Machine-learning estimates, not calculations

Formula; Method; Remark; W_sep [J/m^2]
orthorhombic BaTiO3(010)/cubic Tl2PtCl6(110) stack; surrogate r2SCAN+rVV10; -; 0.39
cubic Mg2Sn(111)/rhombohedral Ca2PI(0001) stack; surrogate r2SCAN+rVV10; -; 0.24
Fm-3m KI(100) on Pbam Pb3O4(100); surrogate r2SCAN+rVV10; -; 0.36
film of Bi(0001) on TaB(101); surrogate r2SCAN+rVV10; this method has passed no lab check, and failed one on pairs that react; 1.51
I4/m Nb4N5(001) on I4/mcm Mo5Si3(100); surrogate r2SCAN+rVV10; -; 3
bcc Na(100)/hexagonal WB2(0001) stack; surrogate r2SCAN+rVV10; -; 1.51
orthorhombic KCuO2(010)/tetragonal CdSiAs2(110) stack; surrogate r2SCAN+rVV10; -; 0.28
hexagonal Nb4AlC3(0001)/hexagonal TaSi2(10-10) stack; surrogate r2SCAN+rVV10; -; 4.06
Pm-3m NbIr3(100) on Fm-3m TaC(100); surrogate r2SCAN+rVV10; -; 3.83
tetragonal Cr5B3(101)/tetragonal Cu2HgGeS4(001) stack; surrogate r2SCAN+rVV10; this method failed a lab check: work of separation; 3.24
Pm-3m Ni3Ge(100) on I4/mcm Nb5Si3(100); surrogate r2SCAN+rVV10; -; 5.27
ε-ZnO2H2(001)/rhombohedral GaBO3(10-11) stack; surrogate r2SCAN+rVV10; -; 1.28
I-42d ZnSnP2(100) on I-4 Cu2ZnSnSe4(100); surrogate r2SCAN+rVV10; -; 1.4
orthorhombic Sr2Si(001)/monoclinic YTaO4(001) stack; surrogate r2SCAN+rVV10; -; 0.98
cubic LaH2(111)/cubic V3Sb(100) stack; surrogate r2SCAN+rVV10; -; 2.02
hexagonal WS2(0001)/trigonal HfS2(0001) stack; surrogate r2SCAN+rVV10; -; 0.28
cubic RuSi(100)/P-AuBr(001) stack; surrogate r2SCAN+rVV10; -; 0.67
tetragonal W5Si3(110)/L12 Ni3Si(110) stack; surrogate r2SCAN+rVV10; -; 5.45
Pm-3m NbO(110) on C2/m CuAl(001); surrogate r2SCAN+rVV10; -; 2.53
hcp Os(0001)/phase III KNO3(11-20) stack; surrogate r2SCAN+rVV10; this method failed a lab check: work of separation; 1.15
tetragonal Ta2B(001)/tetragonal CaHI(001) stack; surrogate r2SCAN+rVV10; this method failed a lab check: work of separation; 0.41
hexagonal Hf5Si3(10-10)/orthorhombic SrNbO3(100) stack; surrogate r2SCAN+rVV10; -; 2.84
P-3m1 Mg3Sb2(10-11) on C2/m BiSe2(10-1); surrogate r2SCAN+rVV10; -; 0.77
P4/mbm Mo3B2(100) on P4/mmm TiAlN2(001) [rock salt (100)]; surrogate r2SCAN+rVV10; -; 3.08
cubic LaPd3(100)/hexagonal Hf(10-11) stack; surrogate r2SCAN+rVV10; -; 4.6
hexagonal Ta2AlC(0001)/C49 ZrSi2(010) stack; surrogate r2SCAN+rVV10; -; 5.44
cubic Nb3Pt(111)/cubic ScS(100) stack; surrogate r2SCAN+rVV10; -; 2.29
Fm-3m Cs2SnCl6(111) on R-3m RbHoSe2(0001); surrogate r2SCAN+rVV10; -; 0.3
Im-3m Li(110) on Pnma LaRhO3(100); surrogate r2SCAN+rVV10; this method failed a lab check: work of separation; 3.41
CsCl-type TbZn(100)/cubic FeNi3(111) stack; surrogate r2SCAN+rVV10; -; 3.75
tetragonal MoSi2(001)/rhombohedral RbNdSe2(0001) stack; surrogate r2SCAN+rVV10; this method failed a lab check: work of separation; 0.27
L12 NbRh3(100)/orthorhombic Sc2S3(001) stack; surrogate r2SCAN+rVV10; this method failed a lab check: work of separation; 1.94